Surrogate-model predictions

The Nb_Hf substitutional defect as a nearest neighbour of Y at a site normally held by Hf in HfO2 (Pca21) was studied in ML-estimated HSE06 (remark: shallow levels aren't counted), where its transition level above valence band (+1/0) equals 0.45 eV.